ML-r2SCAN predicts that Sc2Cu2Zn [Immm] has a Drude plasma energy ħΩ_p of 4.32 eV.